orthorhombic AlB6LiY (P21212, No. 18) by ML-r2SCAN meta-GGA => ω_p 4.00 eV
triclinic Cl18GdKNb6 (P1, No. 1) by ML-r²SCAN+rVV10 => predicted E_g 0.95 eV
Sr3Y4Sc2O6 (R-3m) by ML-r2SCAN meta-GGA => E_f -2.48 eV per atom
tetragonal Al4NiSi2Zn2 (I4/mmm, No. 139) by ML-r²SCAN+rVV10 => shear modulus μ 45.5 GPa